A fitted model's guesses for materials that may not exist.

At the ML-HSE06 level, F substituting for S in CsTmS2 in R-3m, #166 (remark: further charges may be stable; 4f levels left out) shows a donor level (+1/0) above Ev of 3.03 eV.
At the ML-r2SCAN level, Ta2NO7 in P-1, #2 shows a r2SCAN electronic dielectric constant of 4.29.
According to ML-r2SCAN+rVV10, a-SiN0.064 (2.456 g/cc) (remark: a learned potential made the glass) has a formation energy of 0.17 eV/atom.
According to an ML model of a dielectric-dependent hybrid+SOC, the Sr0.5Ba0.5HfO3/SrHfO3 heterojunction grown on LaGaO3(001) (remark: this method failed a lab check) has a VBM of Ba0.5Sr0.5HfO3 relative to SrHfO3 of 0.05 eV.
At the ML-r2SCAN+D3 level, a-SiSe (atomic ratio Si:Se = 26:74) (remark: a learned potential made the glass) shows a formation energy of -0.30 eV/atom.
According to ML-r2SCAN+rVV10, C19H16Cl2O2Bi in P-1, #2 has an effective mass of a hole (m*h) of 6.5 m_e.
According to ML-r2SCAN+rVV10, tetragonal Sr3SiO5 (101) on kesterite Cu2ZnSnS4 (001) (remark: this method failed a lab check) has a separation work of 1.25 J/m^2.
According to ML-r2SCAN+rVV10, TiSi2 (010) [Fddd] on cubic InAs (110) (remark: this method failed a lab check) has a separation work of 1.35 J/m^2.
According to ML-r2SCAN+rVV10, CsAsH2 in Pmmn, #59 has an estimated Eg of 1.95 eV.
According to ML-r2SCAN, Y2Ni4Zn5 in Fmmm, #69 has an unscreened plasma frequency of 3.48 eV.
According to ML-r2SCAN+U and HSE06, Sr11TaMnW3O24 in Cm has an electronic contribution to the dielectric constant of 3.89.
According to ML-r2SCAN, Ta3Mn8Zn in P3m1, #156 has an unscreened plasma frequency of 1.38 eV.